- In0.0625Al0.75Ga0.1875Sb/In0.375Ga0.625P0.375Sb0.625 (substrate: GaSb(110)): ML-HSE06 + SOC (remark: this method failed a lab check) electron barrier from In0.0625Al0.75Ga0.1875Sb into In0.375Ga0.625P0.375Sb0.625 -0.8 eV
- orthorhombic Ti4Hf2La2Ge2C (Cmcm, #63): ML-r²SCAN elastic shear modulus 55 GPa
- orthorhombic Co4Ti3(010) slab (Cmcm, #63): ML-r²SCAN work function Φ 4.1 eV
- single-layer ZrS3/Pd(100): ML-r2SCAN+rVV10 with HSE06 band edges (remark: this method failed a lab check) electron Schottky barrier 0.5 eV
- monoclinic Bi2LaRb3Te6(10-2) slab (C2/m, #12), from the bulk band edges: ML-HSE ionisation energy 4.9 eV
- ZnNi3WSe4S2 (P-43m): ML-r2SCAN0 (remark: without LO-TO splitting) highest phonon wavenumber at q = 0 (without LO–TO splitting) 409 cm^-1
- monoclinic PdAlGe2(10-2) slab (P21/m, #11): ML-RPBE DFT-RPBE adsorption energy E_ads of N 0.2 eV
- rhombohedral LiRhO2(10-14) on top of rhombohedral Ba2BiSbO6(01-12): ML-r2SCAN+rVV10 with HSE06 band edges hole barrier from LiRhO2 into Ba2BiSbO6 0.0 eV
- monoclinic CuTeSeBr (P21/c, #14), temperature: 300: ML-r2SCAN+rVV10 lattice contribution to the thermal conductivity at 300 K (directional average, single isotope per element, r2SCAN + BTE) 1.1 W/(m·K)
- cubic Zn2AcSr (Fm-3m, #225): ML-r²SCAN predicted energy gap 0.0 eV
- monoclinic PdNiO3(011) slab (P21/c, #14), from the bulk band edges: ML-HSE ionisation energy 7.2 eV
- Cu(S) alloy at 500 K: ML-r²SCAN grain-boundary segregation free energy ΔG_seg -1.0 eV
- Pt3Sn(111) on LiGaO2(100) (β-NaFeO2 structure): ML-r2SCAN+rVV10 with HSE06 band edges electron Schottky barrier 2.3 eV
- InGaP2(001)/HfW2 interface: ML-r2SCAN with HSE06 band edges (remark: this method failed a lab check) electron Schottky barrier 0.7 eV
- orthorhombic HgLiSBr (Pmma, #51): ML-r2SCAN and r2SCAN+rVV10 ε_∞ 4.2
- orthorhombic Al2Mg3Ge6O18 (Cccm, #66): ML-r²SCAN low-frequency dielectric constant 7
- tetragonal Be2LaPN4(103) slab (I-42m, #121): ML-r2SCAN+rVV10 ionisation energy 4.5 eV
- monolayer PbI2 on Cu(100): ML-r2SCAN+rVV10 with HSE06 band edges (remark: this method failed a lab check) electron Schottky barrier -0.2 eV
- monoclinic Ta4ScLaO10 (P21, #4): ML-B3LYP low-frequency dielectric constant 18
- rhombohedral RhScBa3O6 (R-3c, #167): ML-r²SCAN elastic shear modulus 57 GPa
- K3RbOsRuO8 (P1): ML-r²SCAN predicted energy gap 1.0 eV
- trigonal Zn2CuIr (P-3m1, #164): ML-r2SCAN+rVV10 formation energy -0.2 eV per atom
- tetragonal Tl4Hf3Ca4O15 (I-42m, #121): ML-r2SCAN+U, with HSE06's ε∞ low-frequency dielectric constant 34
- Zn0.4375Cd0.5625Se/In0.25Al0.75As0.875Sb0.125 (substrate: InP0.875Sb0.125(001)): ML-HSE06 + SOC (remark: this method failed a lab check) hole barrier from Zn0.4375Cd0.5625Se into In0.25Al0.75As0.875Sb0.125 -0.7 eV